Task: estimate the ML-hybrid DFT (HSE06) result for As2 Te1 Zr2 in Immm.
Answer: predicted band gap 0.00 eV

Q: What does ML-r2SCAN with HSE06's shift give for a-YInHfAlOx (Y:In:Hf:Al = 49:39:7:5) (remark: a learned potential made the glass; this method failed a lab check)?
A: The predicted Tauc gap is 3.70 eV.

Q: What does ML-hybrid DFT (HSE06) give for MgCO3·5H2O in P-1 (remark: without LO-TO splitting)?
A: The highest zone-center phonon frequency is 3694 cm⁻¹.

Q: What does ML-DFT (PBEsol) give for the (10-10) facet of B3 Mo2 Tc2 in P63/mmc?
A: The surface energy is 3.25 J/m².

Q: What does ML-DFT (r2SCAN) give for Ca4TeSe2 in Cmcm?
A: The predicted band gap is 0.00 eV.

Task: estimate the ML-DFT (r2SCAN) result for the interchange of one Sb atom and one Si atom in As2 Ge1 Sb2 Si1 in Pbam (charge: 0).
Answer: energy to exchange two nearby atoms 0.98 eV

Task: estimate the ML-DFT (r2SCAN) result for Cr1 La4 Sn2 in P21/m.
Answer: plasma frequency 1.40 eV

Task: estimate the ML-DFT (r2SCAN) result for Bi15 Br15 O16 Te2 in P1.
Answer: electronic permittivity by r2SCAN 5.69